Approximate values from a learned model (not first-principles results)

| compound | symmetry | system | method | remark | result |
|---|---|---|---|---|---|
| hexagonal yttrium(III) fluoride | P63/m, #176 | La_Y center | ML-HSE06 hybrid DFT | further charges may be stable | (0/1-) defect level above the top of the valence band 9.1 eV |
| In0.6875Al0.0625Ga0.25As/In0.8125Ga0.1875As0.6875P0.3125 heterojunction, pseudomorphic on In0.625Al0.375As(001) | - | - | ML-HSE06 + SOC | this method failed a lab check | VBM of In0.6875Al0.0625Ga0.25As relative to In0.8125Ga0.1875As0.6875P0.3125 0.1 eV |
| amorphous BaO-doped TiO2 (10 mol% BaO) | - | - | ML-r2SCAN meta-GGA | a learned potential made the glass | static relative permittivity 29 |
| rhombohedral F6RbScTl2 | R3, #146 | - | ML-r2SCAN meta-GGA | - | effective mass of a hole (m*_h) 5 m₀ |